This document contains no calculations or measurements, only machine-learned estimates of what each named method would give. Some random noise has been added.

The ML-r²SCAN+rVV10 result for the work of separation of Pd(111) on Al-ended LiAlO₂(101) (γ-LiAlO2 type) with 6.0e14 atoms/cm² of boron where the two meet (remark: this method failed a lab check: a work of adhesion's change between two substrates) is 1.2 J/m².
The short answer is that the ML-r²SCAN+rVV10 impurity-modified work of separation for an interface holding 4.7e14 boron atoms per square centimetre between Cd(0001) and ZrO₂(111) (baddeleyite structure) (remark: this method failed a lab check: a work of adhesion's change between two substrates) is 0.4 J/m².
With the ML-r²SCAN functional, the work of separation (relaxed, with the impurity staying on whichever surface gives the lower energy) for the Cd(0001)/Al-ended Ti₂AlN(0001) (211 MAX type) stack with 0.57 ML of fluorine between the layers (remark: not checked against measurements) works out to about 0.5 J/m².
In the ML-r²SCAN+rVV10 description of Ir(111) on MgWO₄(010) (wolframite type) with carbon at 8.0 atoms per nm² trapped beneath the film (remark: this method failed a lab check: a work of adhesion's change between two substrates), the relaxed adhesion energy (work per area to split the interface, minimized over which surface keeps the impurity) is about 0.6 J/m².
